Compound	Symmetry	Functional	Estimated band gap [eV]
tetragonal V2Fe3Sn	No. 123	ML-DFT (r2SCAN)	0.0
CrTi2V2O8	P21	ML-r2SCAN+U	0.7
CrNi4Pt7	P-1	ML-DFT (r2SCAN)	0.0
orthorhombic Au14InAl	No. 38	ML-DFT (r2SCAN)	0.0